Machine-learning estimates for known or invented materials:

We ran ML-r2SCAN+rVV10 on a neutral missing Te atom (v_Te) in tetragonal thallium gallium telluride in I4/mcm, tetragonal and found that its change of the net moment by a vacancy is -0.003 μB. We ran ML-DFT (r2SCAN) on a neutral Mn vacancy in Ni2MnSb in Fm-3m and found that its change of the net moment by a vacancy is -3.881 μB. When a neutral N vacancy in Li2HfN2 in P-3m1 is calculated with ML-r2SCAN+D4, the change of the net moment by a vacancy is 0.001 μB. We ran ML-DFT (r2SCAN) on a neutral missing O atom (v_O) in monoclinic IrSrCa₂O₆ in P2₁/c, monoclinic and found that its change of the net moment by a vacancy is 0.452 μB. We ran ML-DFT (r2SCAN) on a neutral missing O atom (v_O) in cubic Ti₃ScSr₄O₁₂ in Im3̄m, cubic and found that its change of the net moment by a vacancy is -0.061 μB. We ran ML-r2SCAN+rVV10 on a neutral missing Se atom (v_Se) in monoclinic Rb₂As₄Se₇ in P2₁/m, monoclinic and found that its change of the net moment by a vacancy is -0.001 μB. When a neutral missing B atom (v_B) in monoclinic Ga₇BSe₂₀ in Cm, monoclinic is calculated with ML-r2SCAN+rVV10, the change of the net moment by a vacancy is 0.927 μB. We ran ML-r2SCAN+rVV10 on a neutral missing Te atom (v_Te) in cubic LaRbK₂Te₃ in I2₁3, cubic and found that its change of the net moment by a vacancy is 0.006 μB.